| compound | functional | conduction offset (film less substrate) [eV] |
|---|---|---|
| I-4 InPS4(100) on Pmc21 AlInN2(010) [wurtzite (10-10)] | ML-r2SCAN+rVV10 with HSE06 band edges | 0.85 |